Surrogate-model predictions

| Crystal | Case | Method | Remark | Result |
|---|---|---|---|---|
| zinc blende InP | C-for-In substitution complexed with a Si-for-In substitution | ML-estimated DFT-HSE06 | shallow levels aren't counted | trap level Et − Ev (0/2+) 1.03 eV |
| bixbyite Y2O3 | interstitial W diffusion, q=0 | ML-predicted DFT-r2SCAN | - | migration barrier 1.7 eV |
| zircon-type HfSiO4 | W-for-Hf substitution complexed with a H interstitial | ML-estimated DFT-HSE06 | shallow levels aren't counted | trap level Et − Ev (2+/3+) 2.56 eV |
| wurtzite AlN | interstitial Sc diffusion, q=+3 | surrogate DFT-HSE06 | - | migration barrier 1.91 eV |